Values estimated by a neural network for real and hypothetical materials (not calculations).

When Sc3Zn12W (R-3) is calculated with ML-r2SCAN, the shear modulus μ is 40.3 GPa.
When V2Ru5Ir (R3m) is calculated with ML-r2SCAN, the shear modulus μ is 154 GPa.
We ran ML-r2SCAN on Mg4Ni2InAl (I4/mcm) and found that its shear modulus μ is 34.6 GPa.
We ran ML-r2SCAN on TaMnFePt (Pmmm) and found that its shear modulus μ is 81 GPa.
When Ca6Hf2Zn16Fe2Pd5 (P3m1) is calculated with ML-r2SCAN, the shear modulus μ is 32.0 GPa.
When ZrCuAl2 (P4/mmm) is calculated with ML-r2SCAN, the shear modulus μ is 78 GPa.
We ran ML-r2SCAN on Ba2Ca8Ce3Ga9Pd3 (Cmcm) and found that its shear modulus μ is 22.7 GPa.
We ran ML-r2SCAN on Ca3AgSn3 (C2/m) and found that its shear modulus μ is 28.7 GPa.
When SrRh2B2 (I4/mmm) is calculated with ML-r2SCAN, the shear modulus μ is 67 GPa.
When Mn3CoTe16Pd4 (P2/m) is calculated with ML-r2SCAN+rVV10, the shear modulus μ is 20.5 GPa.
When TlTe2 (Pa-3) is calculated with ML-r2SCAN+D4, the shear modulus μ is 5.8 GPa.
When Pb16Hf15MoO48 (Fmm2) is calculated with ML-r2SCAN, the shear modulus μ is 58 GPa.
When Ba2Mn6SeS7 (P43212) is calculated with ML-r2SCAN+rVV10, the shear modulus μ is 20.3 GPa.
We ran ML-r2SCAN+U on Ba2V3O8(OH) (P21/m) and found that its shear modulus μ is 36.8 GPa.
When BaSr14Y9O18 (Pmn21) is calculated with ML-r2SCAN+rVV10, the shear modulus μ is 33.9 GPa.
When SrZn2SiGe (I4mm) is calculated with ML-r2SCAN, the shear modulus μ is 44.9 GPa.